ML estimates for known or invented materials (not first-principles results):

TiW12 (Fm-3m, cubic) by ML-DFT-r2SCAN -> vibrational free energy (1000 K) -372 meV/atom
AuLaSe2 (Pmn21, orthorhombic) by ML-r2SCAN+rVV10 -> vibrational free energy (1000 K) -526 meV/atom
ordered Cs0.5Rb1.5GeN2 (P1, triclinic) by ML-DFT-r2SCAN -> vibrational free energy (1000 K) -354 meV/atom
Ac2InN3 (C2/c, monoclinic) by ML-DFT-r2SCAN -> vibrational free energy (1000 K) -340 meV/atom
Cu2Li2O9Se2 (P42, tetragonal) by ML-DFT-r2SCAN -> vibrational free energy (1000 K) -213 meV/atom
BaIn2 (P63/mmc) by ML-DFT-r2SCAN -> vibrational free energy (1000 K) -554 meV/atom
AsBa3N (Pnma, orthorhombic) by ML-DFT-r2SCAN -> vibrational free energy (1000 K) -509 meV/atom
BaFe2O4 (Pmmn) by ML-r2SCAN+U -> vibrational free energy (1000 K) -251 meV/atom